Machine-learning estimates, not calculations

{"formula": "Fd-3m LuRh2(100) on Imm2 Cu2SnTe3(101)", "xc": "estimated r2SCAN+rVV10", "work of separation W_sep [J/m^2]": 2.46}
{"formula": "interface between Ni(001) and Ca-terminated CaTiO3(010)", "xc": "estimated r2SCAN+rVV10", "remark": "this method failed a lab check: a work of adhesion's change between two substrates", "work of separation W_sep [J/m^2]": 1.39}
{"formula": "tetragonal Cu2CdGeSe4(001) with an α-Pt2Si(100) overlayer", "xc": "estimated r2SCAN+rVV10", "remark": "this method failed a lab check: work of separation", "work of separation W_sep [J/m^2]": 1.05}
{"formula": "cubic Ar(100) with a hexagonal Sr(0001) overlayer", "xc": "estimated r2SCAN+rVV10", "remark": "this method failed a lab check: work of separation", "work of separation W_sep [J/m^2]": 0.1}
{"formula": "Pm-3n V3Si(111) on Cmcm TaB(010)", "xc": "estimated r2SCAN+rVV10", "work of separation W_sep [J/m^2]": 5.8}
{"formula": "tetragonal AlGaAs2(100) [zincblende (110)] with a hexagonal Nb3S4(10-10) overlayer", "xc": "estimated r2SCAN+rVV10", "remark": "this method failed a lab check: work of separation", "work of separation W_sep [J/m^2]": 1.09}
{"formula": "tetragonal Co2B(101) with a monoclinic TiO(20-1) overlayer", "xc": "estimated r2SCAN+rVV10", "work of separation W_sep [J/m^2]": 3.48}
{"formula": "Im-3m Mo(111) on Pnma GeSe(001)", "xc": "estimated r2SCAN+rVV10", "remark": "this method failed a lab check: work of separation", "work of separation W_sep [J/m^2]": 2.88}
{"formula": "fcc Al(111) with a hexagonal LaZn5(11-21) overlayer", "xc": "estimated r2SCAN+rVV10", "work of separation W_sep [J/m^2]": 2.01}
{"formula": "anti-Ruddlesden-Popper Ca4P2O(001) with a trigonal Te(10-10) overlayer", "xc": "estimated r2SCAN+rVV10", "work of separation W_sep [J/m^2]": 0.87}
{"formula": "orthorhombic Ge2ON2(110) with a hexagonal Zr5Si3(10-10) overlayer", "xc": "estimated r2SCAN+rVV10", "remark": "this method failed a lab check: work of separation", "work of separation W_sep [J/m^2]": 3.32}
{"formula": "rhombohedral Cs2O(0001) with a tetragonal WSi2(101) overlayer", "xc": "estimated r2SCAN+rVV10", "remark": "this method failed a lab check: work of separation", "work of separation W_sep [J/m^2]": 0.73}